Calculated results with some random noise added

Formula  Symmetry  System  Functional  Remark  Result
IGZO  P2/m  Li incorporated on the Zn sublattice, ordered mixed crystal  approximate HSE06  -  E(0/+) - E_VBM 0.17 eV
diamond (carbon)  -  O substitutional paired with a Ge substitutional  approximate HSE06  -  E(0/+) - E_VBM 1.9 eV
monoclinic gallia  -  Fe incorporated on the Ga sublattice paired with Be incorporated on the Ga sublattice  approximate HSE06  -  E(0/+) - E_VBM 1.41 eV
HfZrO4  Pc  La on Zr's site next to La on Zr's site, an ordered alloy  approximate HSE06  La_Zr–La_Zr(+1) has rearranged away from the named sites; the host may rearrange around La_Zr–La_Zr(+1); a lower state of La_Zr–La_Zr(+1) may be missing; La_Zr–La_Zr(0) has rearranged away from the named sites; the host may rearrange around La_Zr–La_Zr(0)  E(0/+) - E_VBM 1.22 eV
4H-silicon carbide  -  native C interstitial paired with C on the Si site  approximate HSE06  -  E(-/0) - E_VBM 3.11 eV
hafnium dioxide  Pca2₁  Mg incorporated on the Hf sublattice paired with C incorporated on the O sublattice  approximate HSE06  -  E(+/2+) - E_VBM 3.1 eV
wurtzite gallium(III) nitride  P6₃mc  P incorporated on the N sublattice paired with Ca incorporated on the Ga sublattice  approximate HSE06  Ca_Ga–P_N can rearrange into a lower defect  E(-/0) - E_VBM 1.39 eV
α-aluminium oxide  R-3c  native O interstitial paired with Hf incorporated on the Al sublattice  approximate HSE06  -  E(-/+) - E_VBM 3.69 eV
argutite (germanium oxide)  -  interstitial H atom paired with an interstitial H atom  approximate HSE06  at or just beyond a band edge in HSE06  E(0/2+) - E_VBM 3.53 eV
wurtzite aluminum nitride  -  Ge incorporated on the Al sublattice paired with Ge incorporated on the Al sublattice  approximate HSE06  -  E(0/2+) - E_VBM 3.31 eV
α-quartz SiO2  P3221  Al on Si's site next to Mg on Si's site  approximate HSE06  the host may rearrange around Al_Si–Mg_Si(0)  E(-/0) - E_VBM 1.86 eV